Within ML-r2SCAN, Hf3Mo/HfSiO4 (remark: a learned potential made the glass) is found to have an unrelaxed Wad of 2.92 J/m².
The (10-2) face of sodium manganese fluoride (NaMnF5) (C2/c, #15) (from the bulk band edges) was studied in ML-r2SCAN+U, where its VBM depth below vacuum equals 9.04 eV.
Within ML-HSE06, Al4SiS8 (C2/m, #12) is found to have a predicted energy band gap of 1.97 eV.
Within ML-r2SCAN and r2SCAN+rVV10, BiSb3S6 (Pmn2_1, #31) is found to have a high-frequency dielectric constant of 11.6.
rubidium nickel manganese fluoride (Rb3Ni2MnF9) (P-3m1, #164) was studied in ML-r2SCAN+U, where its hole effective mass equals 9.9 mₑ.
O migration by the vacancy mechanism in BaMgTi2O6 (I4mm) (charge: -2, path: the easiest) was studied in ML-r2SCAN on a learned potential's paths, where its diffusion barrier equals 0.49 eV.
Mg14CdTe9S7 (I-42d) was studied in ML-r2SCAN+rVV10, where its CBM effective mass equals 0.40 mₑ.
Within ML-r2SCAN, dilute-limit Co incorporation in bcc tungsten is found to have an E_sol relative to the pure solute element of 1.19 eV.
Within ML-r2SCAN+rVV10 with HSE06 band edges, Rb2P3(001)/Rb2PtS2(001) is found to have a valence band offset (film relative to the substrate) of 1.02 eV.
Cs3Ta2FeW2O14 (C2/m, #12) was studied in ML-r2SCANh, where its high-frequency dielectric constant equals 4.19.
Within ML-r2SCAN, Cs4Pt5O12 (P-3m1) is found to have a directionally averaged lattice thermal conductivity κl at 300 K for a monoisotopic composition (Peierls–Boltzmann equation, r2SCAN) of 7.3 W/m-K.
Within ML-r2SCAN, the GaN(10-10)/Co2Si interface is found to have an energy per unit interface area of 2.20 J/m².
Within ML-HSE06 + SOC, the junction between ZnS1−xTex (x = 0.5625) and Sn, (001) orientation, at the in-plane lattice constant of GaAs (remark: this method failed a lab check) is found to have a valence band offset (first layer relative to the second layer) of -0.91 eV.
Within ML-r2SCAN with HSE06 band edges, NiAs2 on diamond(001) (remark: this method failed a lab check) is found to have a Schottky barrier Φn of 4.37 eV.
Within ML-r2SCAN with HSE06's shift, amorphous Si65Sn35 oxynitride with 41% N (remark: a learned potential made the glass; this method failed a lab check) is found to have a predicted Tauc band gap of 3.43 eV.
Within ML-r2SCAN+rVV10 with HSE06 band edges, Pnma Ni2Si(101) on P4/nmm LaSF(001) (remark: this method failed a lab check) is found to have a Schottky barrier Φn of -0.08 eV.
Within ML-r2SCAN+rVV10 with HSE06 band edges, rhombohedral InSe(0001)/Sc2O2S(0001) is found to have a valence band offset (film relative to the substrate) of 0.16 eV.
a (210)-oriented Rb2BaSiO4 surface (P2_13, #198) was studied in ML-RPBE, where its OH adsorption energy (RPBE) equals 0.33 eV.
scandium tantalum indium nitride (Sc18TaIn6N9) (Cmm2, #35) was studied in ML-r2SCAN+rVV10, where its bulk modulus equals 117 GPa.
Within ML-r2SCAN+rVV10 with HSE06 band edges, an In(001)/CsHgF3(100) stack (remark: this method failed a lab check) is found to have a Schottky barrier Φn of -0.08 eV.
the GaAs(001)/YS interface was studied in ML-r2SCAN with HSE06 band edges (remark: this method failed a lab check), where its Schottky barrier Φn equals 0.80 eV.
The (33-1) surface of SrLi8CaTi2O12 (C2/c) was studied in ML-RPBE, where its H adsorption energy (RPBE) equals -1.43 eV.
Al on Ge's site in CaGe2O5 (P-1) was studied in ML-r2SCAN with HSE06 band edges (remark: further charges may be stable), where its ε(0/−) − Ev equals 1.56 eV.
Sr2Ca2Y5Mg4Ge8 (P-3m1, #164) was studied in ML-r2SCAN, where its shear modulus equals 42.1 GPa.